Predictions of a model fitted to DFT for known or invented materials (not first-principles results)

formula, functional, remark, electron barrier from the first layer into the second [eV]
interface of In0.125Al0.1875Ga0.6875N with In0.125Al0.3125Ga0.5625N (substrate: Al0.25Ga0.75N(0001)), ML-HSE06+SOC, this method failed a lab check, 0.13